Machine-learning estimates, not calculations

## o-hafnium oxide in Pca2₁, orthorhombic, defect pair of Mn in an interstitial position and F in an interstitial position (Mnᵢ–Fᵢ)
ML-estimated HSE06 results
binding energy of the complex ((Fᵢ-Mnᵢ)⁺¹ formed from Fᵢ⁻¹ + Mnᵢ⁺², energy cost of separating the pair): 0.66 eV